Crystal, Method, Remark, Effective work function (EWF) [eV]
amorphous Al2O3 covered by Ag3Ba, ML-DFT-r2SCAN, a learned potential made the glass; this method failed a lab check, 3.3
largely disordered Re3Ca on amorphous Al2O3, ML-DFT-r2SCAN, a learned potential made the glass; this method failed a lab check, 3.4
"amorphous Al2O3 covered by CuZr, with 7 O/nm² at the interface", ML-DFT-r2SCAN, a learned potential made the glass; this method failed a lab check, 3.9
amorphous ZrO2 covered by crystalline Ta3V, ML-DFT-r2SCAN, a learned potential made the glass; this method failed a lab check, 3.7